Machine-learning estimates, not calculations

HfZrO4 (Pc), Re_Zr-Co_i pair, an ordered alloy by ML-HSE06 (remark: shallow levels aren't counted) -> CBM-referenced depth of ε(0/-1) 1.15 eV
monoclinic ZrO2 (P21/c), complex of substitutional Zn on the Zr site and P substituting for O at nearest-neighbour separation by ML-predicted HSE06 -> binding energy (positive if they attract) (P_O(+5) + Zn_Zr(-2) → P_O–Zn_Zr(+3)) 4.15 eV
4H-SiC, In on C's site next to Pd on Si's site by ML-HSE06 -> complex binding energy, In_C(+1) + Pd_Si(0) → In_C–Pd_Si(+1) 1.8 eV
C (Fd-3m), B on C's site next to interstitial vanadium (V, which isn't a vacancy) by surrogate DFT-HSE06 (remark: shallow levels aren't counted) -> acceptor ionization energy (0/-1) 4.86 eV